# Output of a DFT surrogate for known or invented materials (not first-principles results)

1. LaInAs2 (R3m): ML-r2SCAN+rVV10 effective mass of electrons 0.168 m₀